# Properties predicted by machine learning

When amorphous Zr33Al33Y18Ga16 oxide is calculated with ML-r²SCAN (remark: a learned potential made the glass), the total dielectric constant (electronic + ionic) is 15.8.
When a-Si<sub>24.8</sub>B<sub>14.5</sub>O<sub>39.5</sub>N<sub>21.2</sub> is calculated with ML-r²SCAN (remark: a learned potential made the glass), the total dielectric constant (electronic + ionic) is 4.72.